Rough figures, taken from calculations and perturbed at random

Task: estimate the approximate HSE06 result for Nb occupying one Zr site immediately neighbouring the O_i defect in monoclinic ZrO2 (space group P21/c).
Answer: energy released by the reaction Nb_Zr(+1) + O_i(+1) → Nb_Zr–O_i(+2) -0.23 eV

Task: estimate the approximate HSE06 result for a single Sn atom replacing Si directly beside substitutional Bi on the Si site in silicon.
Answer: binding energy of the neutral pair -0.11 eV

Task: estimate the approximate HSE06 result for Al on Si's site next to interstitial H in Si2N2O (space group Cmc21).
Answer: stabilization energy of the pair in Al_Si(-1) + H_i(-1) → Al_Si–H_i(-2) -0.45 eV

Q: What does approximate HSE06 give for the 1NN complex of the Ga monovacancy with substitutional Mg on the Ga site in α-GaN (remark: Mg_Ga–v_Ga(-4) may not be converged; Mg_Ga–v_Ga can rearrange into a lower defect)?
A: The binding energy (Fermi level at the conduction band's bottom) is -1.29 eV.